Machine-learning estimates, not calculations

ML-estimated HSE06 gives Al on La's site next to interstitial K in hexagonal La2O3 a binding energy for Al_La(-1) + K_i(+1) → Al_La–K_i(0) of 0.56 eV.
estimated HSE06 predicts that a complex of interstitial hydrogen and an extra, interstitial hafnium atom in HfZrO4 (space group Pc) (an ordered alloy) has a pair binding energy at total charge +5 of -0.34 eV.
ML-estimated r2SCAN predicts that interstitial Mo in the +3 charge state in fluorite CaF2 has a migration barrier of 2.58 eV.
ML-estimated HSE06 predicts that Ga on Sb's site next to interstitial O in zinc-blende GaSb (space group F-43m) (remark: shallow levels aren't counted) has an energy of the 0/-1 transition below the conduction band bottom of 0.46 eV.
estimated HSE06 predicts that Ge substituting for C in the first coordination shell of the Ru_C substitutional defect in cubic diamond (C) (remark: shallow levels aren't counted) has a 0/-1 level, VBM-referenced of 4.37 eV.
ML-HSE06 predicts that a single Si atom replacing N and the B_Al substitutional defect on neighbouring sites in wurtzite AlN has a binding energy of the neutral pair of 1.45 eV.
ML-predicted HSE06 gives the nearest-neighbour configuration of a single F interstitial and C substituting for O in wurtzite ZnO (remark: shallow levels aren't counted) a (+5/+3) level measured from the valence band maximum of 0.27 eV.
ML-predicted HSE06 predicts that Sb on Si's site next to interstitial Cr in zinc-blende SiGe (space group F-43m) (an ordered alloy) has a reaction energy gain for Sb_Si(+1) + Cr_i(0) + e⁻ → Sb_Si–Cr_i(0) of 0.22 eV.
ML-estimated HSE06 predicts that a C_P substitution paired with an extra, interstitial phosphorus atom in zinc-blende InP has a E_B (neutral) of 2.12 eV.
surrogate r2SCAN predicts that W_int with charge +1 in Y2O3 (bixbyite) has a kinetic barrier to long-range diffusion of 2 eV.
surrogate HSE06 predicts that the 1NN complex of Zr on the Ga sublattice with substitutional S on the As site in In0.5Ga0.5As, with In and Ga in alternate (001) planes (the real alloy is mostly random) (remark: shallow levels aren't counted) has a transition level above valence band (+2/0) of 0.48 eV.
estimated HSE06 predicts that the 1NN complex of Na substituting for Hf with N on the O sublattice in ferroelectric orthorhombic HfO2 has a binding energy evaluated at the conduction band's bottom of -0.82 eV.
ML-HSE06 gives a nearest-neighbor pair of a S atom occupying a Si site and substitutional Be on the Si sublattice in 4H-SiC (space group P63mc) (remark: shallow levels aren't counted) a 0/-1 ionization level above the VBM of 2.8 eV.
ML-predicted HSE06 predicts that a Mo_Ga substitution beside a Fe atom occupying a Ga site in β-Ga2O3 has a binding energy (positive if they attract) (Fe_Ga(0) + Mo_Ga(+2) → Fe_Ga–Mo_Ga(+2)) of 0.09 eV.
estimated HSE06 gives Ga on the Ge sublattice in the first coordination shell of P substituting for O in rutile GeO2 (space group P42/mnm) a binding energy of the +4 complex of 2.61 eV.
ML-estimated HSE06 gives Be on Al's site next to interstitial Cu in rhombohedral perovskite LaAlO3 a complex binding energy, Be_Al(-1) + Cu_i(+2) → Be_Al–Cu_i(+1) of 1.12 eV.
ML-r2SCAN gives P(Co) diffusing via V(Co) in hcp Co a long-range migration barrier of 0.86 eV.
ML-HSE06 predicts that the 1NN complex of the B_Al substitutional defect with one Te atom in place of a host O atom in α-Al2O3 has a binding energy (positive if they attract) (between neutral defects) of 1.6 eV.
ML-HSE06 gives a Br atom occupying an O site next to O substituting for Ti in anatase TiO2 (remark: shallow levels aren't counted) a CBM-referenced depth of ε(+3/+2) of 2.31 eV.
ML-estimated HSE06 gives a single K interstitial and Be at an interstitial site on neighbouring sites in quartz (SiO2) (space group P3221) an energy gain upon Be_i(0) + K_i(-1) → Be_i–K_i(-1) of 0.64 eV.
ML-estimated HSE06 predicts that the Se_O-Zn_Sc pair in bixbyite Sc2O3 (remark: shallow levels aren't counted) has a (+1/-1) level measured from the valence band maximum of 2.07 eV.
surrogate HSE06 gives the nearest-neighbour pair of Ag at a site normally held by Mg and one B atom in place of a host Mg atom in rock-salt MgO a binding energy (positive if they attract) (Fermi level at the conduction band's bottom) of 0.35 eV.
surrogate HSE06 predicts that N_As–V_As pair, q = -3 in zinc-blende AlAs has a diffusion barrier of 3.06 eV.
ML-HSE06 gives a single P atom replacing O next to substitutional Be on the In site in bixbyite In2O3 (space group Ia-3) a defect-pair binding energy for Be_In(-1) + P_O(+3) → Be_In–P_O(+2) of 3.03 eV.